Predictions of a model fitted to DFT for real and hypothetical materials:

film of Ag2GeS3(100) on Na3AgO2(001) by ML-r2SCAN+rVV10 with HSE06 band edges -> conduction offset (film less substrate) -1.6 eV
IrSi4P4 (P1) by ML-r2SCAN -> interband ε2 (0.75 eV) 18